These calculated values have been blurred a little, so none is exact

With approximate DFT (r2SCAN), we obtain for H migration by the interstitial mechanism in YF3 in Pnma (orthorhombic, charge +1) an E$_m$ in the (0 1 0) plane of 0.5 eV. Calculations on interstitial silver (Ag$_\text{i}$) diffusion in SnO$_2$ (tin(IV) oxide) in P4$_2$/mnm, no. 136 (rutile, +1 charge state) with approximate DFT (r2SCAN) yield a migration energy along [0 0 1] of 0.14 eV. With approximate DFT (r2SCAN), we obtain for interstitial molybdenum (Mo$_\text{i}$) diffusion in ZnSe (zinc monoselenide) in F$\bar{4}$3m, no. 216 (zinc-blende, +1 charge state, unpaired electrons: 1) (remark: The search reached its limit of time before it had tried every likely hop, so a lower path is likelier than usual; If the spin changes on the way, to 3 unpaired electrons, the barrier in r2SCAN could be as low as 0.98 eV; If the spin changes on the way, to 5 unpaired electrons, the barrier in r2SCAN could be as low as 0.67 eV) a 3D migration barrier of 1.53 eV. With approximate hybrid DFT (HSE06), we obtain for Al on In's site next to Si on In's site in bixbyite In2O3 in Ia-3 a trap level E$_t$ − E$_v$ (2+/+) of 0.48 eV. With approximate hybrid DFT (HSE06), we obtain for the manganese-fluorine pair (Mn$_\text{Ga}$–F$_\text{N}$) in α-gallium mononitride a trap level E$_t$ − E$_v$ (2+/+) of 0.52 eV. Calculations on the hydrogen-sulfur pair (H$_\text{i}$–S$_\text{C}$) in C (carbon) in Fd$\bar{3}$m, no. 227 with approximate hybrid DFT (HSE06) yield an E$_b$ (energy cost of separating the pair) for neutral pair from neutral constituents of 2.66 eV. Calculations on the hydrogen-silicon pair (H$_\text{i}$–Si$_\text{Hf}$) in hafnon (hafnium(IV) silicate) with approximate hybrid DFT (HSE06) yield an E$_b$ (energy cost of separating the pair) for neutral pair from neutral constituents of 3.35 eV. Calculations on the gallium-gallium pair (Ga$_\text{Si}$–Ga$_\text{Si}$) in 4H-carborundum with approximate hybrid DFT (HSE06) yield an E$_b$ (energy cost of separating the pair) for Ga$_\text{Si}^{-}$ + Ga$_\text{Si}^{-}$ → (Ga$_\text{Si}$-Ga$_\text{Si}$)$^{2-}$ of -0.62 eV. With approximate DFT (r2SCAN), we obtain for interstitial tungsten (W$_\text{i}$) diffusion in GeO$_2$ (germanium(IV) oxide) in P3$_1$21, no. 152 (α-quartz, +2 charge state) (remark: r2SCAN's barrier changed by +0.51 eV from the smaller supercell to the larger, so it may not be converged in the cell's size; In r2SCAN a form with the displaced host atom further from the guest, or the host further rearranged, lies up to 0.1 eV below the lowest compact form) a migration energy along [0 0 1] of 1.96 eV. Calculations on the phosphorus-phosphorus pair (P$_\text{Si}$–P$_\text{Si}$) in ZrSiO$_4$ (zirconium(IV) silicate) in I4$_1$/amd, no. 141 with approximate hybrid DFT (HSE06) yield an E$_b$ (energy cost of separating the pair) for P$_\text{Si}^{+}$ + P$_\text{Si}^{+}$ → (P$_\text{Si}$-P$_\text{Si}$)$^{2+}$ of -0.41 eV. Calculations on the fluorine-strontium pair (F$_\text{i}$–Sr$_\text{Zr}$) in monoclinic zirconium(IV) oxide in P2$_1$/c, no. 14 with approximate hybrid DFT (HSE06) (remark: Sr_Zr–F_i can rearrange into a lower defect; F_i can rearrange into a lower defect) yield an E$_b$ (energy cost of separating the pair) for Sr$_\text{Zr}^{2-}$ + F$_\text{i}^{-}$ → (Sr$_\text{Zr}$-F$_\text{i}$)$^{3-}$ of 0.86 eV. Calculations on the hydrogen-oxygen pair (H$_\text{i}$–O$_\text{N}$) in wurtzite aluminium nitride in P6$_3$mc, no. 186 with approximate hybrid DFT (HSE06) (remark: at or just beyond a band edge in HSE06) yield a trap level E$_t$ − E$_v$ (0/2-) of 5.7 eV. Calculations on interstitial bromine (Br$_\text{i}$) diffusion in Ga$_2$O$_3$ (gallium sesquioxide) in C2/m, no. 12 (β-phase, +1 charge state) with approximate DFT (r2SCAN) yield a migration energy along [0 1 0] of 0.65 eV. With approximate hybrid DFT (HSE06), we obtain for C on N's site next to a vacancy of N in beta-Si3N4 in P63/m an E$_b$ (energy cost of separating the pair) for C$_\text{N}^{-}$ + V$_\text{N}^{+}$ → (C$_\text{N}$-V$_\text{N}$)$^{0}$ of 1.3 eV. With approximate DFT (r2SCAN), we obtain for interstitial cobalt (Co$_\text{i}$) diffusion in GaP (gallium monophosphide) in F$\bar{4}$3m, no. 216 (zinc-blende, neutral, unpaired electrons: 1) (remark: The search reached its limit of time before it had tried every likely hop, so a lower path is likelier than usual) a 3D migration barrier of 0.95 eV. Calculations on the silicon-scandium pair (Si$_\text{Hf}$–Sc$_\text{Hf}$) in monoclinic hafnium(IV) oxide in P2$_1$/c, no. 14 with approximate hybrid DFT (HSE06) yield an E$_b$ (energy cost of separating the pair) for Sc$_\text{Hf}^{-}$ + Si$_\text{Hf}^{+}$ → (Sc$_\text{Hf}$-Si$_\text{Hf}$)$^{0}$ of 0.6 eV. Calculations on F on O's site next to N on O's site in wurtzite ZnO in P63mc with approximate hybrid DFT (HSE06) yield a trap level E$_t$ − E$_v$ (+/0) of 0.57 eV. With approximate DFT (r2SCAN), we obtain for interstitial germanium (Ge$_\text{i}$) diffusion in SiO$_2$ (silicon(IV) oxide) in P3$_2$21, no. 154 (α-quartz, neutral) (remark: r2SCAN's barrier changed by +0.38 eV from the smaller supercell to the larger, so it may not be converged in the cell's size; The lowest form's or the saddle's largest moves, in the smaller cell and then in HSE06, add up to over 0.8 Å, so HSE06's value is less sure) a migration energy along [0 0 1] of 0.8 eV. With approximate hybrid DFT (HSE06), we obtain for C on O's site next to F on O's site in HfZrO4 in Pc (an ordered alloy) an E$_b$ (energy cost of separating the pair) for E$_F$ at the CBM of -0.03 eV. Calculations on the copper-magnesium pair (Cu$_\text{i}$–Mg$_\text{Al}$) in α-aluminum(III) oxide in R$\bar{3}$c, no. 167 with approximate hybrid DFT (HSE06) (remark: Mg_Al–Cu_i can rearrange into a lower defect) yield a trap level E$_t$ − E$_v$ (+/0) of 3.55 eV. With approximate DFT (r2SCAN), we obtain for the copper–vacancy pair moving on the cobalt sublattice in CoSi$_2$ (cobalt disilicide) in Fm$\bar{3}$m, no. 225 (fluorite-type) a 3D migration barrier of 3.18 eV. Calculations on the vacancy-oxygen pair (V$_\text{As}$–O$_\text{As}$) in cubic aluminium arsenide with approximate hybrid DFT (HSE06) (remark: the host may rearrange around O_As–v_As(-1); O_As–v_As(-2) can rearrange into a lower defect; O_As–v_As can rearrange into a lower defect; at or just beyond a band edge in HSE06) yield a trap level E$_t$ − E$_v$ (-/2-) of 2.14 eV. Calculations on a cadmium divacancy (V$_\text{Cd}$–V$_\text{Cd}$) in sphalerite-type cadmium(II) telluride with approximate hybrid DFT (HSE06) (remark: v_Cd–v_Cd(0) can rearrange into a lower defect; the host may rearrange around v_Cd–v_Cd(0); v_Cd–v_Cd can rearrange into a lower defect) yield a trap level E$_t$ − E$_v$ (0/2-) of 1.38 eV. Calculations on interstitial carbon (C$_\text{i}$) diffusion in Ni (nickel) in Fm$\bar{3}$m, no. 225 (fcc) with approximate DFT (r2SCAN) yield a 3D migration barrier of 1.22 eV. Calculations on F on O's site next to Na on Sn's site in α-SnO in P4/nmm with approximate hybrid DFT (HSE06) yield an E$_b$ (energy cost of separating the pair) for neutral pair from neutral constituents of 0.86 eV. Calculations on the silicon-copper pair (Si$_\text{As}$–Cu$_\text{Ga}$) in zincblende gallium monoarsenide with approximate hybrid DFT (HSE06) (remark: Cu_Ga–Si_As can rearrange into a lower defect) yield an E$_b$ (energy cost of separating the pair) for neutral pair from neutral constituents of 0.48 eV. Calculations on Al on Y's site next to Hf on Y's site in cubic Y2O3 in Ia-3 with approximate hybrid DFT (HSE06) yield a trap level E$_t$ − E$_v$ (0/-) of 4.59 eV. Calculations on the vacancy-zinc pair (V$_\text{O}$–Zn$_\text{Ga}$) in InGaZnO$_4$ (indium gallium zinc oxide) in P2/m, no. 10 (ordered alloy) with approximate hybrid DFT (HSE06) yield an E$_b$ (energy cost of separating the pair) for E$_F$ at the VBM of 0.3 eV. Calculations on Al on La's site next to a vacancy of La in hexagonal La2O3 in P-3m1 with approximate hybrid DFT (HSE06) (remark: the host may rearrange around Al_La–v_La(-1); Al_La–v_La can rearrange into a lower defect) yield a trap level E$_t$ − E$_v$ (-/3-) of 1.29 eV. With approximate hybrid DFT (HSE06), we obtain for Br migration by the interstitial mechanism in BN in F-43m (zinc-blende, charge -1) a 3D migration barrier of 3.56 eV. With approximate hybrid DFT (HSE06), we obtain for the nitrogen-fluorine pair (N$_\text{O}$–F$_\text{O}$) in cubic scandium sesquioxide an E$_b$ (energy cost of separating the pair) for F$_\text{O}^{+}$ + N$_\text{O}^{2+}$ → (F$_\text{O}$-N$_\text{O}$)$^{3+}$ of -0.34 eV. With approximate hybrid DFT (HSE06), we obtain for the chlorine-germanium pair (Cl$_\text{i}$–Ge$_\text{Si}$) in elemental silicon-I an E$_b$ (energy cost of separating the pair) for E$_F$ at the VBM of 0.13 eV.